an ML model of the study of adsorption in HSE06 (starting from r²SCAN's structures) gives the (10-11) PdRhSe3 surface (#148) a H adsorption energy (HSE06) of -0.2 eV.
ML-r2SCAN predicts that the (0001) D019 Ir3Mo surface has a r2SCAN-calculated adsorption energy E_ads for H2O of -0.8 eV.
ML-RPBE predicts that the (101) GaPt surface (#123) has a RPBE-calculated oxygen adsorption energy ΔE_O* of 1.0 eV.
an ML model of the study of adsorption in HSE06+D4 (starting from r²SCAN's structures) gives the (100) Al4Rh5Sc surface (#123) a ΔE_ads of H (HSE06-D4) of -1.0 eV.
an ML model of the study of adsorption in HSE06 (starting from r²SCAN's structures) predicts that the (210) Ca6N2OPd surface (#3) has an O adsorption energy (HSE06) of -1.8 eV.
ML-r2SCAN predicts that the (331) surface of HoNi4Zn (F-43m) has a hydrogen adsorption energy calculated with the r²SCAN functional of -0.9 eV.
ML-RPBE gives the (100) Ga3In7Ni4Sn3Zn5 surface (#43) a RPBE-calculated sulfur adsorption energy ΔE_S* of -0.8 eV.
ML-RPBE predicts that the (10-10) B3Mo surface (#187) has a RPBE-calculated hydrogen adsorption energy ΔE_H* of -0.9 eV.
ML-RPBE gives the (211) surface of Ba5In5O12 (P-1) a RPBE-calculated hydrogen adsorption energy ΔE_H* of -0.9 eV.
ML-r2SCAN predicts that the (110) Au2Ga surface (#36) has a r2SCAN-calculated adsorption energy E_ads for NH3 of -0.8 eV.
an ML model of the study of adsorption in HSE06 (starting from r²SCAN's structures) predicts that the (110) BeMn2W surface (#225) has an energy of adsorption of CO from the Heyd–Scuseria–Ernzerhof (HSE06) functional of -2.3 eV.
ML-RPBE predicts that the (001) Al2Fe7In2Pt surface (#25) has a RPBE-calculated hydrogen adsorption energy ΔE_H* of -0.2 eV.
ML-RPBE predicts that the (101) surface of Sr2WO5 (Pnma) has a RPBE-calculated oxygen adsorption energy ΔE_O* of 2.5 eV.
ML-RPBE predicts that the (011) Hf5MgZn6 surface (#71) has a RPBE Ead(CO) of -2.2 eV.
ML-r2SCAN gives the (100) AsNiTe surface (#31) a hydrogen adsorption energy calculated with the r²SCAN functional of 0.1 eV.
ML-r2SCAN gives the (112) Cu5Pb2S7 surface (#5) a fluorine adsorption energy calculated with the r²SCAN functional of 0.3 eV.
an ML model of the study of adsorption in HSE06+D4 (starting from r²SCAN's structures) gives the (11-20) Ag12Mg7Ru surface (#160) an adsorption energy E_ads of CO calculated using HSE06 with the D4 dispersion correction of -1.9 eV.
ML-RPBE predicts that the (001) ordered Hf0.8Ti0.2Ru surface (#123) has a RPBE-calculated oxygen adsorption energy ΔE_O* of -1.8 eV.
an ML model of the study of adsorption in HSE06+D4 (starting from r²SCAN's structures) predicts that the (001) surface of SrMgSi (P4/nmm) has a ΔE_ads of O (HSE06-D4) of -0.5 eV.
ML-RPBE predicts that the (11-21) surface of DyPdAl (P-62m) has a RPBE Ead(CO) of -1.1 eV.
ML-r2SCAN predicts that the (0001) CoNi4S8 surface (#164) has a nitrogen adsorption energy calculated with the r²SCAN functional of 1.6 eV.
an ML model of the study of adsorption in HSE06+D4 (starting from r²SCAN's structures) gives the (111) In7SiSr2 surface (#115) a ΔE_ads of O (HSE06-D4) of -0.8 eV.
ML-RPBE gives the (01-12) CHf2N surface (#166) a RPBE-calculated oxygen adsorption energy ΔE_O* of -0.6 eV.
ML-RPBE gives the (10-1) C4NbScTa2 surface (#10) a RPBE-calculated nitrogen adsorption energy ΔE_N* of 0.3 eV.